These calculated values have been blurred a little, so none is exact.

Question: For the Ge/Si(111) heterojunction with H incorporated interstitially at the interface (1.95×10¹⁴/cm²), what is the interface segregation energy E_seg with respect to bulk Si in approximate HSE? Answer: 0.0 eV.
Note on substitutional Ge on the Al, Ga or In site at the In0.5Al0.5P/In0.5Ga0.5P(001) heterointerface (0.78×10¹⁴/cm²): impurity segregation energy (interface minus bulk In0.5Ga0.5P) with approximate r²SCAN is about 0.0 eV.
The short answer is that the approximate r²SCAN E_m (3D, upper bound) for vacancy-assisted diffusion of substitutional indium on gallium sites in GaN (triply negative) is 2.2 eV.
According to approximate HSE, the association energy for neutral defects (isolated defects minus complex) for the Cl_S-Na_Zn complex in cubic SZn equals 4.2 eV.
[approximate HSE] The ε(0/2-) − E_v for F on O's site next to Y on Ge's site in α-quartz GeO2 (P3121) is about 4.9 eV.
With exchange and correlation described by approximate r²SCAN, the lowest total energy found for defects 4.37 Å apart minus that of the nearest pair in the -2 charge state for the Ga_Al-Li_Al complex in AlN is about 0.13 eV.
Q: What is the approximate HSE association energy for neutral defects (isolated defects minus complex) for the Li_Ga-Sn_Ga complex in β-Ga2O3? A: 3.42 eV.
Modelling the Al_Ge-B_Ge complex in Ge with approximate HSE, one finds that the association energy for neutral defects (isolated defects minus complex) is about -0.13 eV.
The approximate HSE data give the impurity segregation energy (interface minus bulk Al0.25Ga0.75As) for silicon sitting on aluminum or gallium sites where the Al0.25Ga0.75As layer meets the underlying GaAs(001) (1.56×10¹⁴/cm²) as about 0.0 eV.
For the Schottky barrier to the conduction band for Fm-3m Rh(111) on Pnma Sb2Se3(100) (remark: this method failed a lab check: a barrier's change between two metals on one substrate), the approximate r²SCAN+rVV10 with HSE06 band edges value is about 1.09 eV.
Note on the In0.25Ga0.75As/GaAs(001) interface: electron barrier from GaAs into In0.25Ga0.75As with approximate HSE is about -0.2 eV.
Evaluating the segregation energy relative to the bulk for the boron dopant replacing germanium at film site 5, next to 5 Ti and 3 Ge atoms, in sample 3 of an amorphous Ti0.50Ge0.50 contact to germanium with approximate r²SCAN (VASP, relaxed, k points: 4) gives 0.1 eV.
In the approximate r²SCAN (Ansatz, on VASP's structure) description of wide sample 7 of the Se-doped a-Ti0.50(Si,Ge)0.50/Si0.5Ge0.5 junction (dopant in place of Ge at film site 12, 4 Ti + 2 Ge coordination), the ΔΦ_Bn is -0.09 eV.
Evaluating the ε(1+/0) − E_v for Y on Hf's site next to interstitial H in HfSiO4 (I41/amd) with approximate HSE gives 0.33 eV.
For a system consisting of ruthenium interstitial migration in OZn (doubly positive) (remark: At the highest saddle the closed shell isn't the lowest electronic state; If the spin changes on the way, to 4 unpaired electrons, the barrier in r2SCAN in the smaller cell could be as low as 1.13 eV; If the spin changes on the way, to 2 unpaired electrons, the barrier in r2SCAN could be as low as 1.01 eV; If the spin changes on the way, to 2 unpaired electrons, the barrier in HSE06 could be as low as 1.35 eV), the approximate r²SCAN migration barrier in the (0 0 1) plane is about 1.76 eV.
